Neural-network predictions for materials that may not exist (not simulated directly)

Dy4As3 (I-43d) | ML-r2SCAN | ρ(300 K): 150 micro-ohm cm
In4W2CON6 (P31, trigonal), neutral O vacancy, O-rich regime | ML-r2SCAN | ΔEf: 3.9 eV
Rh4Pt2ZnAl2 intermetallic (I4/mmm, tetragonal) | ML-r2SCAN | ΔHf: -0.7 eV atom⁻¹
LiZn2CdGa3Ag2S9 (P-1, triclinic) | ML-r2SCAN | incompressibility: 62 GPa
SrZr4N6 (C2/m) | ML-r2SCAN | incompressibility: 157 GPa
VSi2 (11−21) covered by Pt3Sn (111) | ML-r2SCAN+rVV10 (remark: this method failed a lab check) | interface separation energy: 3.4 J m⁻²
Ba4Mn5CrCd2O14 (P3121) | ML-HSE06 | estimated bandgap: 2.5 eV
Ni(111) on HfC(001) (rock salt structure) | ML-r2SCAN+rVV10 (remark: this method failed a lab check) | interface separation energy: 3.2 J m⁻²
aluminum platinum tungsten oxide (Al54Pt13W14O81) (P321, trigonal) | ML-r2SCAN | estimated bandgap: 0.1 eV
Ag6Ni3F14 (P3) | ML-HSE06 | estimated bandgap: 0.1 eV
CdIn2SiAs4 (I-42m, tetragonal) | ML-r2SCAN+rVV10, quasi-harmonic to first order | direction-averaged linear expansion coefficient αL(300 K) computed with the r2SCAN functional: 5 ×10⁻⁶ K⁻¹
In (indium metal) (P63/mmc, hexagonal), dilute limit of Ga doping | ML-r2SCAN | enthalpy of solution from the pure element: 0.4 eV